Surrogate-model predictions

Q: What does estimated r²SCAN+rVV10 give for a cubic TaIr3 (100)/cubic Cu3VS4 (100) junction (remark: this method failed a lab check: work of separation)?
A: The work of interfacial separation is 2.08 J/m2.

Q: What does estimated r²SCAN+rVV10 give for a tetragonal TiAl (001)/hexagonal NbGe2 (10-11) junction?
A: The work of interfacial separation is 3.96 J/m2.

Task: estimate the estimated r²SCAN+rVV10 result for a Bi (0001)/BeAl2O4 (101) stack (remark: this method failed a lab check: a work of adhesion's change between two substrates).
Answer: work of separation (WoS) 0.46 J/m2

Q: What does estimated r²SCAN+rVV10 give for a rhombohedral B13C2 (0001)/cubic Al (111) junction?
A: The work of interfacial separation is 2.92 J/m2.

Task: estimate the estimated r²SCAN+rVV10 result for a cubic ZrN (100)/orthorhombic Ta5B6 (010) junction.
Answer: work of interfacial separation 4.46 J/m2

Task: estimate the estimated r²SCAN+rVV10 result for a trigonal CaMg2Sb2 (0001)/cubic SiC2N4 (111) junction.
Answer: work of interfacial separation 1.05 J/m2

Task: estimate the estimated r²SCAN+rVV10 result for a tetragonal MnPt (110)/tetragonal W2B (101) junction.
Answer: work of interfacial separation 4.27 J/m2

Q: What does estimated r²SCAN+rVV10 give for P6/mmm YB2(11-20) on Pm-3m LaMg(100)?
A: The work of interfacial separation is 2.29 J/m2.

Q: What does estimated r²SCAN+rVV10 give for P63/mmc Ru(10-11) on I4/mcm Ta5Ge3(101)?
A: The work of interfacial separation is 5.35 J/m2.

Q: What does estimated r²SCAN+rVV10 give for a cubic Nb3Sn (111)/cubic DyH2 (111) junction?
A: The work of interfacial separation is 2.21 J/m2.

Q: What does estimated r²SCAN+rVV10 give for a cubic NdTe (100)/cubic La (111) junction?
A: The work of interfacial separation is 1.31 J/m2.

Q: What does estimated r²SCAN+rVV10 give for Im-3m V(100) on Cmcm CrB(111)?
A: The work of interfacial separation is 4.75 J/m2.

Task: estimate the estimated r²SCAN+rVV10 result for an orthorhombic YGe (010)/orthorhombic Cu3Sn (100) junction.
Answer: work of interfacial separation 1.95 J/m2

Task: estimate the estimated r²SCAN+rVV10 result for a cubic Co2MnSi (111)/hexagonal Pt2B (0001) junction.
Answer: work of interfacial separation 3.95 J/m2

Task: estimate the estimated r²SCAN+rVV10 result for a rhombohedral Mo3Te4 (10-11)/cubic ThRh3 (111) junction.
Answer: work of interfacial separation 1.9 J/m2

Q: What does estimated r²SCAN+rVV10 give for I4/mmm Ca2ZnN2(001) on P42/mnm ZnF2(100)?
A: The work of interfacial separation is 0.72 J/m2.

Q: What does estimated r²SCAN+rVV10 give for a hexagonal Mg (10-11)/cubic Co2FeAl (110) junction?
A: The work of interfacial separation is 2.48 J/m2.

Task: estimate the estimated r²SCAN+rVV10 result for a cubic ZrC (100)/orthorhombic InI (111) junction (remark: this method failed a lab check: work of separation).
Answer: work of interfacial separation 0.7 J/m2

Task: estimate the estimated r²SCAN+rVV10 result for P6/mmm CoSn(0001) on P4/nmm ZrSiS(001).
Answer: work of interfacial separation 1.41 J/m2

Task: estimate the estimated r²SCAN+rVV10 result for a cubic FeRh (100)/orthorhombic CaTiO3 (001) junction (remark: this method failed a lab check: work of separation).
Answer: work of interfacial separation 2.17 J/m2

Task: estimate the estimated r²SCAN+rVV10 result for an orthorhombic Pt3Ge2 (100)/tetragonal Cu2CdSiTe4 (110) junction (remark: this method failed a lab check: work of separation).
Answer: work of interfacial separation 1.67 J/m2

Task: estimate the estimated r²SCAN+rVV10 result for an orthorhombic CaSO4 (010)/cubic Rb2PtCl6 (100) junction.
Answer: work of interfacial separation 0.23 J/m2

Task: estimate the estimated r²SCAN+rVV10 result for a tetragonal Sn (101)/hexagonal Ru2B3 (10-10) junction.
Answer: work of interfacial separation 2.25 J/m2

Q: What does estimated r²SCAN+rVV10 give for I4/mcm Pt3Ge(101) on P4/mmm CoPt(001)?
A: The work of interfacial separation is 3.98 J/m2.

Q: What does estimated r²SCAN+rVV10 give for a cubic TmTl (110)/hexagonal Tc (10-10) junction?
A: The work of interfacial separation is 3.28 J/m2.

Q: What does estimated r²SCAN+rVV10 give for a trigonal GeO2 (01-11)/hexagonal CdSe (11-20) junction?
A: The work of interfacial separation is 0.77 J/m2.

Task: estimate the estimated r²SCAN+rVV10 result for a monoclinic TaTe2 (20-1)/cubic Th (110) junction.
Answer: work of interfacial separation 1.7 J/m2

Task: estimate the estimated r²SCAN+rVV10 result for a tetragonal La2O2Te (102)/orthorhombic LiC (101) junction.
Answer: work of interfacial separation 0.73 J/m2

Q: What does estimated r²SCAN+rVV10 give for Rh(111) on CaWO4(001) (scheelite structure) (remark: this method failed a lab check: a work of adhesion's change between two substrates)?
A: The work of separation (WoS) is 0.81 J/m2.

Task: estimate the estimated r²SCAN+rVV10 result for Cmcm CaAg(010) on Im-3m Na(110).
Answer: work of interfacial separation 0.64 J/m2

Task: estimate the estimated r²SCAN+rVV10 result for an orthorhombic BaBr2 (100)/tetragonal CaO2 (001) junction.
Answer: work of interfacial separation 0.28 J/m2

Task: estimate the estimated r²SCAN+rVV10 result for an orthorhombic SrN6 (011)/orthorhombic BaPbO3 (001) junction.
Answer: work of interfacial separation 1.07 J/m2